Estimated by a model fitted to DFT

With estimated r2SCAN+rVV10, we obtain for TiN(001) on CaTiO$_3$(001) (remark: this method failed a lab check: a work of adhesion's change between two substrates) a work of separation of 1.35 J/m².
Calculations on cubic MgAg(111)/cubic CuBr(111)A with estimated r2SCAN+rVV10 (remark: this method failed a lab check: work of separation) yield a work of separation of 1.32 J/m².
Calculations on Pnma Co2Si(100) on Pm-3n Nb3Pt(100) with estimated r2SCAN+rVV10 yield a work of separation of 5.37 J/m².
With estimated r2SCAN+rVV10, we obtain for Pnma ZrGe(110) on F-43m AlP(110) (remark: this method failed a lab check: work of separation) a work of separation of 1.48 J/m².
Calculations on P4132 Mo3Al2C(110) on Pm-3m FeCo(110) with estimated r2SCAN+rVV10 yield a work of separation of 3.87 J/m².
With estimated r2SCAN+rVV10, we obtain for P63/mmc Ti(10-11) on R-3m GeSb2Te4(0001) (remark: this method failed a lab check: work of separation) a work of separation of 2.39 J/m².
With estimated r2SCAN+rVV10, we obtain for P63/mmc Lu(0001) on Cmcm YGe3(001) a work of separation of 2.66 J/m².
Calculations on Ce(001) on LaPO$_4$(001) with estimated r2SCAN+rVV10 (remark: this method failed a lab check: a work of adhesion's change between two substrates) yield a work of separation of 1.19 J/m².
With estimated r2SCAN+rVV10, we obtain for cubic Mo(110)/tetragonal ZrSiO$_4$(110) (remark: this method failed a lab check: work of separation) a work of separation of 1.65 J/m².
With estimated r2SCAN+rVV10, we obtain for Pt(001) on Sr-terminated SrMoO$_3$(001) (remark: this method has passed no lab check, and failed one on pairs that react) a work of separation of 2.01 J/m².
Calculations on cubic HoTl(110)/rhombohedral NdAlO$_3$(10$\bar{1}$4) with estimated r2SCAN+rVV10 (remark: this method failed a lab check: work of separation) yield a work of separation of 1.85 J/m².
Calculations on tetragonal MgAs$_4$(100)/cubic LiBr(100) with estimated r2SCAN+rVV10 yield a work of separation of 0.24 J/m².
With estimated r2SCAN+rVV10, we obtain for Hf(0001) on NiSi(111) (remark: this method has passed no lab check, and failed one on pairs that react) a work of separation of 4.32 J/m².
With estimated r2SCAN+rVV10, we obtain for cubic Al(110)/hexagonal V$_2$AlC(0001) a work of separation of 3.91 J/m².
With estimated r2SCAN+rVV10, we obtain for cubic ScAs(100)/hexagonal Be(10$\bar{1}$1) a work of separation of 1.4 J/m².
With estimated r2SCAN+rVV10, we obtain for P6/mmm TaB2(0001) on R-3m KPrO2(10-14) (remark: this method failed a lab check: work of separation) a work of separation of 1.21 J/m².
Calculations on tetragonal V$_3$B$_2$(201)/cubic CsF(110) with estimated r2SCAN+rVV10 (remark: this method failed a lab check: work of separation) yield a work of separation of 0.95 J/m².
Calculations on rhombohedral Sr$_3$P$_2$O$_8$(01$\bar{1}$2)/orthorhombic Gd$_3$NbO$_7$(100) with estimated r2SCAN+rVV10 yield a work of separation of 1.91 J/m².
With estimated r2SCAN+rVV10, we obtain for cubic SrTl(111)/cubic Ti$_3$AlC(111) a work of separation of 2.36 J/m².
With estimated r2SCAN+rVV10, we obtain for cubic FeNi$_3$(100)/orthorhombic MgTi$_2$O$_5$(110) (remark: this method failed a lab check: work of separation) a work of separation of 1.7 J/m².
Calculations on hexagonal CaAgP(0001)/rhombohedral KPrS$_2$(0001) with estimated r2SCAN+rVV10 yield a work of separation of 0.8 J/m².
Calculations on cubic HoHg(100)/hexagonal Pt$_2$B(0001) with estimated r2SCAN+rVV10 yield a work of separation of 4.14 J/m².
Calculations on cubic V$_3$Si(100)/hexagonal NbAu$_2$(10$\bar{1}$1) with estimated r2SCAN+rVV10 yield a work of separation of 3.87 J/m².
With estimated r2SCAN+rVV10, we obtain for Be(0001) on VC(110) (remark: this method has passed no lab check, and failed one on pairs that react) a work of separation of 4.22 J/m².